P63/mmc MgMoN2(10-12) on C2/m Sc2O3(100); ML-r²SCAN+rVV10 with HSE06 band edges; valence band discontinuity ΔEv (positive if higher in the film) 3.52 eV
barium sulfide (100) [Fm-3m]/tin(IV) fluoride (001) [I4/mmm] heterointerface; ML-r²SCAN+rVV10 with HSE06 band edges; valence band discontinuity ΔEv (positive if higher in the film) 5.16 eV
cadmium fluoride (111) [Fm-3m]/Ho3BiN(100) [Pm-3m] heterointerface; ML-r²SCAN+rVV10 with HSE06 band edges (remark: 4f levels left out); valence band discontinuity ΔEv (positive if higher in the film) -4.69 eV
Fm-3m PbSe(111) on Fm-3m Xe(110); ML-r²SCAN+rVV10 with HSE06 band edges; valence band discontinuity ΔEv (positive if higher in the film) 3.96 eV
nickel oxide (100) [Fm-3m]/silica(01-11) [P3221] heterointerface; ML-r²SCAN+rVV10 with HSE06 band edges; valence band discontinuity ΔEv (positive if higher in the film) 2.16 eV
lanthanum oxide (0001) [P-3m1]/aluminum carbide (0001) [R-3m] heterointerface; ML-r²SCAN+rVV10 with HSE06 band edges; valence band discontinuity ΔEv (positive if higher in the film) -2.40 eV
carbon(110) [Fd-3m]/lithium fluoride (100) [Fm-3m] heterointerface; ML-r²SCAN+rVV10 with HSE06 band edges; valence band discontinuity ΔEv (positive if higher in the film) 2.69 eV
aluminum arsenide (110) [F-43m]/indium phosphide (100) [F-43m] heterointerface, fit 2; ML-r²SCAN+rVV10 with HSE06 band edges; valence band discontinuity ΔEv (positive if higher in the film) -0.15 eV
Fm-3m NaCl(100) on R-3m Bi2Te2Se(0001); ML-r²SCAN+rVV10 with HSE06 band edges; valence band discontinuity ΔEv (positive if higher in the film) -2.29 eV
RuAl2(001) [Fddd]/copper gallium sulfide (101) [I-42d] heterointerface; ML-r²SCAN+rVV10 with HSE06 band edges; valence band discontinuity ΔEv (positive if higher in the film) 1.26 eV
P3121 GeO2(10-10) on Ia-3 La2O3(110); ML-r²SCAN+rVV10 with HSE06 band edges; valence band discontinuity ΔEv (positive if higher in the film) -1.61 eV
molybdenum diselenide (0001) [P63/mmc]/yttrium orthoferrite (100) [Pnma] heterointerface; ML-r²SCAN+rVV10 with HSE06 band edges; valence band discontinuity ΔEv (positive if higher in the film) 1.48 eV
hafnium oxide (110) [Fm-3m]/PZT 50/50 (110) [I4mm] [perovskite (100)] heterointerface; ML-r²SCAN+rVV10 with HSE06 band edges; valence band discontinuity ΔEv (positive if higher in the film) -0.69 eV
P21/c Pb2O3(100) on Fd-3m Ge(110); ML-r²SCAN+rVV10 with HSE06 band edges; valence band discontinuity ΔEv (positive if higher in the film) -1.45 eV
samarium oxysulfide (0001) [P-3m1]/barium stannate (100) [Pm-3m] heterointerface; ML-r²SCAN+rVV10 with HSE06 band edges (remark: 4f levels left out); valence band discontinuity ΔEv (positive if higher in the film) 1.24 eV
P42/nmc HgI2(001) on I4/m CsLiO(110); ML-r²SCAN+rVV10 with HSE06 band edges; valence band discontinuity ΔEv (positive if higher in the film) -1.07 eV
Pm-3m LaAlO3(110) on Pca21 Bi2MoO6(100); ML-r²SCAN+rVV10 with HSE06 band edges; valence band discontinuity ΔEv (positive if higher in the film) 0.03 eV
cadmium selenide (0001)B [P63mc]/AlGaN2(100) [Pmc21] [wurtzite (11-20)] heterointerface; ML-r²SCAN+rVV10 with HSE06 band edges; valence band discontinuity ΔEv (positive if higher in the film) 0.84 eV
Fm-3m RbI(100) on P4/nmm LaSF(001); ML-r²SCAN+rVV10 with HSE06 band edges; valence band discontinuity ΔEv (positive if higher in the film) 0.14 eV
ruthenium diantimonide (010) [Pnnm]/lead sesquioxide (10-2) [P21/c] heterointerface; ML-r²SCAN+rVV10 with HSE06 band edges; valence band discontinuity ΔEv (positive if higher in the film) 1.05 eV
tellurium dioxide (110) [P41212]/CaCd2Sb2(0001) [P-3m1] heterointerface; ML-r²SCAN+rVV10 with HSE06 band edges; valence band discontinuity ΔEv (positive if higher in the film) -2.63 eV
P31c Si3N4(10-10) on Pna21 MgSiN2(100); ML-r²SCAN+rVV10 with HSE06 band edges; valence band discontinuity ΔEv (positive if higher in the film) 0.27 eV
tetracalcium trialuminate (100) [I-43m]/Sr3As4(110) [Fdd2] heterointerface; ML-r²SCAN+rVV10 with HSE06 band edges; valence band discontinuity ΔEv (positive if higher in the film) -3.49 eV
indium monoselenide (0001) [R3m]/dicalcium silicate (110) [Pnma] heterointerface, fit 2; ML-r²SCAN+rVV10 with HSE06 band edges; valence band discontinuity ΔEv (positive if higher in the film) 1.10 eV